ML-r2SCAN gives DyYN2O8 (Amm2) an average LTC at 300 K excluding isotope scattering, from r2SCAN Boltzmann transport calculations of 2.46 W m⁻¹ K⁻¹.
ML-r2SCAN gives amorphous Si83Ca17 oxynitride with 62% N (remark: a learned potential made the glass) a static k value of 8.6.
ML-r2SCAN gives RbRhSe2 (R-3m) an ε_∞ (r2SCAN) of 9.9.
ML-HSE06 + SOC predicts that an InxAl1−xSb (x = 0.25)/In0.5Al0.5As0.9375Sb0.0625 heterostructure on GaSb(001) (remark: this method failed a lab check) has a hole barrier from In0.25Al0.75Sb into In0.5Al0.5As0.9375Sb0.0625 of 0.44 eV.
ML-r2SCAN predicts that CaCuP2O7 (P2_1/c) has a bulk modulus K of 82 GPa.
ML-r2SCAN gives Y6HfH6C3F4 (P2) an optical dielectric constant of 7.45.
ML-r2SCAN+rVV10 gives the In(101)/1L MoSe2 junction a W_ad (unrelaxed) of 0.44 J m⁻².
ML-r2SCAN+rVV10 gives C8H18N3OP (P-1) an electron effective mass of 3.6 m₀.
ML-HSE06 gives Ca2GdTaO6 (P2_1/c) an optical dielectric constant of 3.90.
ML-r2SCAN+rVV10 with HSE06 band edges predicts that the BeS(110)/BeSe(110) interface has a hole barrier from BeS into BeSe of -0.97 eV.
ML-r2SCAN gives sodium yttrium molybdate (NaYMo2O8) (Pbcn) a ΔE_f of -2.60 eV/atom.
an ML model of a learned potential predicts that Ge28As15Te51Se6 glass (at.%) has a mass density of 5.12 g/cm^3.
ML-HSE06 gives Mg2PO4 (Pbam) an optical dielectric constant of 2.95.
ML-r2SCAN predicts that Ta/Ca site exchange in calcium metatantalate (CaTa2O6) (P2_1/c) (charge: 0) has a formation energy of a pair of neighbouring anti-site defects of 3.17 eV.
ML-r2SCAN gives Sc4CPIn2 (P2/m) a ΔE_f of -0.86 eV/atom.
ML-r2SCAN predicts that Ti3Ir4In (P4/mmm) has a shear modulus G of 93 GPa.